Neither calculated nor measured, every value below is a machine-learned model's estimate of what the named method would find. Some random noise has been added.

In the ML-predicted HSE06 hybrid DFT description of germanium-site gallium complexed with tantalum at an interstitial site (Ga_Ge–Ta_i) in zinc-blende Si0.5Ge0.5 (F-43m, ordered alloy structure), the binding energy Eb (neutral defects, isolated defects minus complex) is 1.61 eV.
Modelling a defect pair of a substitutional phosphorus atom and an interstitial tungsten atom (P$_{Si}$–W$_{i}$) in silicon-I with ML-predicted HSE06 hybrid DFT, one finds that the pair binding energy (neutral defects, energy cost of separating the pair) is 0.5 eV.
At the ML-predicted HSE06 hybrid DFT level, the binding energy of the complex (neutral pair from neutral constituents, isolated defects minus complex) for the (Cr$_{\mathrm{i}}$ + Ti$_{\mathrm{i}}$) complex in diamond-cubic Ge (Fd$\bar{3}$m, #227) is 1.7 eV.
Result for the defect in diamond-cubic Ge (Fd-3m, No. 227) made by adding interstitial W to a monovacancy with two N substituted in its first shell (remark: all defects neutral), ML-predicted HSE06 hybrid DFT level, interstitial trapping energy: 5.0 eV.
As for the Cl_i defect added to a vacancy with three Zn on neighbouring lattice sites in diamond-cubic Ge (Fd-3m), the capture energy (drop in energy on adding one neutral interstitial to the neutral cluster) with ML-predicted HSE06 hybrid DFT comes out at 4.16 eV.
The value we adopt for the ML-predicted HSE06 hybrid DFT binding energy (positive if they attract) (between neutral defects) of the Ti-Li pair (Ti_i–Li_i) in Si-I is 0.8 eV.
For the N2V complex in Ge after capturing Cu at an interstitial site (remark: all defects neutral), the ML-predicted HSE06 hybrid DFT binding energy of the added interstitial is 3.2 eV.
ML-predicted HSE06 hybrid DFT predicts the binding energy Eb (energy cost of separating the pair) for neutral pair from neutral constituents for the (N_Ge + Zr_Ge) complex in zinc-blende GeSi (an ordered alloy) to be 2.45 eV.
ML-predicted HSE06 hybrid DFT puts the binding energy for neutral defects (> 0 is attractive) for the Zr-Co pair (Zr_Si–Co_Si) in Si-I at about 1.61 eV.
